Q: What does ML-r²SCAN+rVV10 give for P-43m Cu3NbSe4(100) on Fd-3m C(100) (remark: this method failed a lab check)?
A: The W_sep is 0.95 J/m2.

Task: estimate the ML-DFT-r2SCAN result for BaAgFeIn3 [Pmma].
Answer: free-carrier plasma frequency 2.61 eV

Q: What does ML-DFT-r2SCAN give for Sr2Pd6Ge [C2/m]?
A: The formation energy per atom is -0.61 eV per atom.

Q: What does ML-DFT-r2SCAN give for La3Pt2Zn9(001) [Immm]?
A: The E_vac − E_F is 3.11 eV.

Q: What does ML-r²SCAN with HSE06 band edges give for V(Cs) in CsInSb2As2 [C2] (growth conditions giving the lowest defect formation energy) (remark: further charges may be stable)?
A: The formation energy for E_F in the middle of the band gap is 0.70 eV.

Task: estimate the ML-r²SCAN with HSE06's shift result for amorphous B54Ni31Ti15 oxide (remark: a learned potential made the glass; this method failed a lab check).
Answer: predicted Tauc optical gap 4.27 eV

Task: estimate the ML-DFT-HSE06 result for non-crystalline Ta-O-N (N/(N+O) = 0.23) (remark: a learned potential made the glass).
Answer: predicted band gap (tail states included) 3.37 eV

Q: What does ML-r²SCAN+rVV10 with HSE06 band edges give for the PrCd(100)/AgGaSe2(101) interface (remark: this method failed a lab check; 4f levels left out)?
A: The Φ_Bn is 0.06 eV.

Q: What does ML-DFT-r2SCAN give for ScMoN3 [C2/c]?
A: The shear modulus G is 56 GPa.

Task: estimate the ML-DFT-r2SCAN result for the crystalline Au3Mo–a-HfO2 interface, with 4.5 O/nm² at the interface (remark: a learned potential made the glass).
Answer: work per unit area to separate the interface without relaxation 2.54 J/m2

Q: What does ML-DFT-HSE06 give for C13H12Cl2O5 [P4/nmm]?
A: The ε_inf is 2.72.

Q: What does ML-r²SCAN+rVV10 with HSE06 band edges give for the RhSi(100)/La2Sn2O7(100) interface (remark: this method failed a lab check)?
A: The Φ_Bn is 1.26 eV.

Task: estimate the ML-DFT-HSE06 result for Sr7As2P8 [P2/c].
Answer: ε_inf 7.56

Q: What does ML-r²SCAN+U give for Ba2CrUO6 [Fm-3m]?
A: The hole effective mass m_h* is 6.3 mₑ.

Q: What does ML-r²SCAN+U, with HSE06's ε∞ give for LaGdTe2O7 [Cm]?
A: The static dielectric constant ε_0 is 18.1.

Q: What does ML-r²SCAN+U give for Cr4Ge2PtW2O15 [R3m]?
A: The formation energy per atom is -1.98 eV per atom.

Task: estimate the ML-r²SCAN with HSE06 band edges result for PtIn2 on GaN(10-10) (remark: this method failed a lab check).
Answer: Φ_Bn 1.42 eV

Task: estimate the ML-DFT-HSE06 result for BaSrSiO4(0001) [P3] (from the bulk band edges).
Answer: ionization potential (IP) 4.91 eV

Task: estimate the ML-DFT-r2SCAN result for cadmium monosulfide(100) [Fm-3m].
Answer: ionization potential (IP) 5.47 eV

Q: What does ML-r²SCAN+rVV10 give for bilayer Ta2PtS6 (remark: this method failed a lab check)?
A: The work of separation W_sep is 0.342 J/m2.

Q: What does ML-r²SCAN+rVV10 give for the (001) surface of Lu3Ge9O8 [P-4m2]?
A: The E_vac − E_F is 4.86 eV.

Task: estimate the ML-DFT-PBEsol result for Cr3FeCo4B8 [Pmn21].
Answer: formation energy per atom -0.47 eV per atom

Task: estimate the ML-DFT-r2SCAN result for amorphous Co70B16Nb14 (remark: a learned potential made the glass).
Answer: mass per unit volume 8.52 g/cm^3

Task: estimate the ML-DFT-r2SCAN result for Co in hcp Co at 650 K.
Answer: Gibbs energy of GB segregation -0.10 eV